Estimated by a model fitted to DFT

Compound & Symmetry & System & Theory & Remark & Result \\
\hline
α-Al2O3 & - & Be at an Al site next to substitutional Ge on the Al sublattice & estimated HSE06 & shallow levels aren't counted & (-2/-4) level measured from the valence band maximum 8.09 eV \\
monoclinic HfO2 & P21/c & Cd on Hf's site next to W on Hf's site & surrogate HSE06 & shallow levels aren't counted & transition level above valence band (0/-1) 3.32 eV \\